Formula	Symmetry	Theory	Plasma energy [eV]
Sc16Ge11Se	P-4	ML-r²SCAN	1.2